Calculated results with some random noise added

Within approximate DFT-HSE06, the F_O–V_Hf pair in orthorhombic HfO2 (Pca2_1) (remark: the host may rearrange around F_O–v_Hf(0); F_O–v_Hf can rearrange into a lower defect; v_Hf(0) can rearrange into a lower defect; the host may rearrange around v_Hf(0); v_Hf can rearrange into a lower defect) is found to have a binding energy (positive if they attract) (between neutral defects) of 4.92 eV.
The C_Si–F_i pair in 4H-SiC was studied in approximate DFT-HSE06 (remark: the host may rearrange around C_Si–F_i(+1); C_Si–F_i can rearrange into a lower defect), where its binding energy (positive if they attract) (Fermi level at mid-gap) equals -0.16 eV.
Within approximate DFT-HSE06, C on S's site next to Ti on Mo's site in 2H-MoS2 (P63/mmc) is found to have a binding energy (positive if they attract) (C_S(0) + Ti_Mo(0) → C_S–Ti_Mo(0)) of -0.16 eV.
Within approximate DFT-HSE06, N_B in h-BN (P6_3/mmc) is found to have a transition level below conduction band (+1/0) of 3.78 eV.